Properties predicted by machine learning for real and hypothetical materials

Au4NaK2 (R-3m), (0001) surface
functional: ML-DFT (r2SCAN)
workfunction: 1.92 eV

PuBi2Rb3S6 (C2/m), V_{Pu}
functional: ML-r²SCAN with HSE06 band edges
remark: further charges may be stable
(0/-) defect level above the top of the valence band: 0.73 eV

Nb3Rh on top of Ge (110)
functional: ML-r²SCAN with HSE06 band edges
remark: this method failed a lab check
electron Schottky barrier: 0.55 eV

LaScB2O6 (R-3)
functional: ML-DFT (r2SCAN)
hole effective mass: 2.05 m₀

FrCl (Pm-3m)
functional: ML-DFT (r2SCAN)
hole effective mass: 1.94 m₀

Bi (0001) on a LaAlO3 (10−14) substrate
functional: ML-r²SCAN+rVV10 with HSE06 band edges
electron Schottky barrier: 1.85 eV

TiSrBaGeO6 (F-43m), (100) surface
functional: ML-DFT (r2SCAN)
surface energy σ: 1.15 J/m²

W2B on CdZnTe2(001)
functional: ML-DFT (r2SCAN)
interface energy E_int: 2.08 J/m²

cubic C (111) with a cubic AlAs (110) overlayer, coincidence cell 2
functional: ML-r²SCAN+rVV10
remark: this method failed a lab check
ideal work of separation (W_sep): 3.29 J/m²

SrZr0.75Hf0.25O3/LaScO3 on KTaO3(001)
functional: an ML model of a dielectric-dependent hybrid + SOC
remark: this method failed a lab check
VBO (first layer − the second layer): -0.56 eV

In0.3125Ga0.6875As/Al0.25Ga0.75As0.9375Sb0.0625 heterostructure (substrate: GaAs(001))
functional: ML-HSE06 + SOC
remark: this method failed a lab check
CBO (second layer − the first layer): 0.46 eV

Cu2O (Pn-3m), V on Cu's site
functional: ML-r²SCAN with HSE06 band edges
remark: further charges may be stable
(+/0) defect level above the top of the valence band: 1.36 eV

Pd3Mg (Pm-3m)
functional: ML-DFT (r2SCAN)
electron-phonon resistivity at 300 K: 12.4 μΩ-cm

Y4TeSe5 (P-1)
functional: ML-DFT (r2SCAN)
estimated band-gap energy: 1.23 eV

Hf6Sc9Al10Pd20 (P-3m1)
functional: ML-DFT (r2SCAN)
estimated band-gap energy: 0.00 eV

SrCu2O2 (I41/amd), interstitial H
functional: ML-r²SCAN with HSE06 band edges
remark: further charges may be stable
(+/0) defect level above the top of the valence band: 1.85 eV

GaAs0.1875Sb0.8125/Al0.5Ga0.5As0.1875Sb0.8125 heterostructure (substrate: Al0.4375Ga0.5625As0.5625Sb0.4375(110))
functional: ML-HSE06 + SOC
remark: this method failed a lab check
VBO (first layer − the second layer): 0.22 eV

Ag2MgSiSe2S2 (C2), Li on Mg's site
functional: ML-hybrid DFT (HSE06)
remark: further charges may be stable
(0/-) defect level above the top of the valence band: 0.15 eV

a-Sb0.16Te0.84
functional: ML-r²SCAN+D3
remark: a learned potential made the glass
estimated gap without tail states: 0.85 eV

Bi13In6TaRb2S31 (Pbcm)
functional: ML-r²SCAN+rVV10
formation energy from the elements: -0.62 eV/atom

Na9V21O40 (I-4), neutral O vacancy, O-rich
functional: ML-r²SCAN+U
defect formation energy: 4.70 eV

CdInPSe (R3m), Se migration by the interstitial mechanism, path: the easiest
functional: ML-HSE06 on a learned potential's paths
diffusion barrier: 0.61 eV

Bi2Ac7Li7Se15S2 (C2/c), (201) surface
functional: ML-RPBE
energy of hydrogen adsorption with the revised Perdew–Burke–Ernzerhof (RPBE) functional: 0.72 eV

W2SeS3 (Pm), Cl on S's site
functional: ML-r²SCAN+rVV10 with HSE06 band edges
remark: further charges may be stable
(0/-) defect level above the top of the valence band: 1.44 eV

bcc Na (110) deposited on cubic CrN (100)
functional: ML-r²SCAN+rVV10 with HSE06 band edges
remark: this method failed a lab check
electron Schottky barrier: 0.41 eV

amorphous Si56Al44 oxynitride with 23% N
functional: an ML model of a learned potential
mass density (ρ): 2.68 g cm⁻³

GaRhPd2 (P4/mbm), (210) surface
functional: ML-DFT (r2SCAN)
workfunction: 4.71 eV

Ba2PdSb8 (P4/mmm)
functional: ML-DFT (r2SCAN)
bulk elastic modulus: 47.8 GPa

a-La0.7B0.25Zr0.05O1.53
functional: ML-r²SCAN+rVV10
remark: a learned potential made the glass
formation energy E_f: -3.52 eV/atom

crystalline YAl on amorphous Al2O3 with 2 O/nm² between them
functional: ML-DFT (r2SCAN)
remark: a learned potential made the glass
unrelaxed interfacial separation energy per unit area: 3.05 J/m²

ZnPtTe4 (P-3m1), (0001) surface
functional: ML-r²SCAN+D4
workfunction: 4.80 eV

FrKY2S4 (P2221), Y vacancy, in the growth that favours it most
functional: ML-r²SCAN+rVV10 with HSE06 band edges
remark: further charges may be stable
energy of defect formation with the Fermi level at the gap centre: 2.32 eV